In place of calculations or measurements, all entries below give a machine-learned model's estimate of what the named method would yield. Some random noise has been added.

ML-predicted r2SCAN | one C atom in an interstitial position at the buried interface of VIr (relaxed from COD 2310206)-covered Si(111) (remark: an idealized interface) | segregation energy (negative when the best interface site is more stable than a site inside the semiconductor) | about -2.37 eV
The predicted bulk-to-interface segregation energy for one Cr atom in an interstitial position sitting between the a-Y₀.₆B₀.₄O₁.₅ film and the Si(001) surface (remark: an idealized interface; a learned potential made the glass), using ML-predicted r2SCAN, is 0.37 eV.
ML-predicted r2SCAN predicts the segregation energy (negative when the best interface site is more stable than a site inside the semiconductor) for the Zr₅Ge₃/SiGe(110) interface with interstitial F (remark: an idealized interface) to be -1.08 eV.
Within ML-predicted r2SCAN, the interfacial segregation energy for a single Zr interstitial at the interface between a-Ga₂O₃ and Ge(001) (remark: an idealized interface; a learned potential made the glass) comes to about -6.28 eV.
Going by ML-predicted r2SCAN, the interface segregation energy for interstitial Cu at the interface between a-HfO₂ and Si(001) (remark: an idealized interface; a learned potential made the glass) should be -0.1 eV.
If ML-predicted r2SCAN is used for the Mo_i defect at the plane of contact between Rh and Ge(110) (remark: an idealized interface), the resulting interfacial segregation energy is -2.0 eV.
Turning to an interstitial Ta atom located at the Ge(111)/GdSi₂ boundary (remark: an idealized interface), the ML-predicted r2SCAN segregation energy (final minus initial energy as the dopant leaves the semiconductor interior for the best interface site) amounts to -4.1 eV.
Going by ML-predicted r2SCAN, the interface segregation energy (lowest-energy interface site minus semiconductor bulk site) for an interstitial Cu atom placed at the Cu-on-Si(001) interface (remark: an idealized interface) should be -1.7 eV.
Next is an interstitial Na atom at the interface of Si(001) with an overlayer of a-Lu₀.₈Ti₀.₂O₁.₆ (remark: an idealized interface; a learned potential made the glass), where ML-predicted r2SCAN puts the interface segregation energy (referenced to the dopant inside the semiconductor, negative if the best interface site attracts it) at -2.6 eV.
For reference, the ML-predicted r2SCAN segregation energy (minimum dopant energy over interface sites minus its energy within the semiconductor) for one Au atom in an interstitial position at the interface of Lu on Si(001) (remark: an idealized interface) is -3.1 eV.
Using ML-predicted r2SCAN, we find that the energy of segregation (dopant at the optimal interface site minus dopant in the semiconductor) for an interstitial Ag atom placed at the K-on-Si(001) interface (remark: an idealized interface) is -2.3 eV.
For the Be-on-Si substitution where HfIr₃ meets Si(111) (remark: an idealized interface), we find the ML-predicted r2SCAN interfacial segregation energy to be about -2.0 eV.
The table lists the ML-predicted r2SCAN minimum segregation energy (interface minus semiconductor interior, at the most favourable site) for interstitial F where Pt₂Si (ThH2 type) meets Si(110) (remark: an idealized interface) as -0.4 eV.
With the ML-predicted r2SCAN functional, the energy of segregation (dopant at the optimal interface site minus dopant in the semiconductor) for substitutional S on the Si site sitting between the Sc₅Sn₃ film and the Si(001) surface (remark: an idealized interface) works out to about -3.81 eV.
Note that the ML-predicted r2SCAN best-site segregation energy for Sn occupying one Si site at the interface of Li on SiGe(110) (remark: an idealized interface) is -0.56 eV.
When Al at an interstitial site at an interface site in the Mg/Ge(001) stack (remark: an idealized interface) is treated with ML-predicted r2SCAN, the minimum segregation energy (interface minus semiconductor interior, at the most favourable site) is -2.05 eV.
Using ML-predicted r2SCAN, we find that the segregation energy (dopant energy at the best interface site minus that inside the semiconductor) for C on a host lattice site at the plane of contact between a-TiZrO₄ and Ge(001) (remark: an idealized interface; a learned potential made the glass) is -1.48 eV.
For the interfacial dopant segregation energy for the Ag interstitial at the Ge(110) face beneath a layer of WSi₂ (MoSi2 type) (remark: an idealized interface), the ML-predicted r2SCAN value is -1.9 eV.
